Estimates, from a fitted model

For each compound: ML-estimated electron effective mass [m₀]; ML-estimated Young's modulus [gigapascals]; ML-estimated modulus of rigidity [gigapascals]
BaSiP<sub>2</sub>, 0.42, 71, 28.1
Cu<sub>1.15</sub>In<sub>1.7</sub>Hf<sub>0.0375</sub>Zr<sub>0.1125</sub>O<sub>4</sub>, 1.4, 162, 61
Zn2Ge, 0.14, 91, 36.2
InGaNi<sub>3</sub>O<sub>6</sub>, 0.30, 184, 70
Sr3AlP3, 0.55, 73, 29.6
Cd<sub>3</sub>InGaO<sub>6</sub>, 0.20, 105, 38.1
Pb0.99Eu0.01Te, 0.055, 60, 23.2
Cd<sub>1.15</sub>In<sub>1.615</sub>Yb<sub>0.085</sub>Sn<sub>0.15</sub>O<sub>4</sub>, 0.23, 131, 48.8